{"compound": "In0.125Al0.25Ga0.625Sb/In0.25Ga0.75As interface on a (110) CdSe0.6875Te0.3125 substrate", "method": "ML-HSE06 with spin–orbit coupling", "remark": "this method failed a lab check", "conduction band discontinuity ΔE_c (positive if higher in In0.25Ga0.75As) [eV]": -1.18}
{"compound": "CsGaP2", "space_group": "P212121", "method": "ML-r2SCAN", "r2SCAN high-frequency relative permittivity": 6.75}
{"compound": "1L α-In2Se3 (octahedral In down) in contact with Ni (100)", "method": "ML-r2SCAN+rVV10", "work of adhesion W_adh for rigid separation [J/m²]": 4.27}
{"compound": "monolayer MoSi2N4 on V(110)", "method": "ML-r2SCAN+rVV10", "work of adhesion W_adh for rigid separation [J/m²]": 1.10}
{"compound": "InSc3N4", "space_group": "R-3", "system": "Sc migration by the interstitial mechanism, charge: 3, path: the easiest", "method": "ML-HSE06 on a learned potential's paths", "migration energy barrier [eV]": 1.93}
{"compound": "Ga4F5O2Cl3", "space_group": "P21", "method": "ML-r2SCAN+rVV10", "effective mass of electrons [m_e]": 0.45}
{"compound": "ε-ZnO2H2 (001) on a tetragonal TiGa3 (101) substrate, lattice match 2", "method": "ML-r2SCAN+rVV10", "remark": "this method failed a lab check", "work per unit area to separate the interface into two free surfaces [J/m²]": 1.76}
{"compound": "Co2Ba3O7", "space_group": "#139", "system": "oxygen vacancy (V_O) diffusion, ion charge: -2, path: the easiest", "method": "ML-r2SCAN+U on a learned potential's paths", "migration energy barrier [eV]": 0.94}
{"compound": "4H-CdBr2 (0001)/cubic MgSe (100) heterointerface", "method": "ML-r2SCAN+rVV10 with HSE06 band edges", "valence band discontinuity ΔE_v (positive if higher in CdBr2) [eV]": -2.60}
{"compound": "Ti2Rh5P", "space_group": "Pbam", "system": "(010) surface", "method": "ML-r2SCAN", "vacuum work function [eV]": 4.48}
{"compound": "Ga6Mg5Sc", "space_group": "#71", "method": "ML-r2SCAN", "plasma energy [eV]": 6.43}
{"compound": "ZrZn", "space_group": "Cmcm", "method": "ML-r2SCAN", "intrinsic resistivity at 300 K [μΩ·cm]": 47}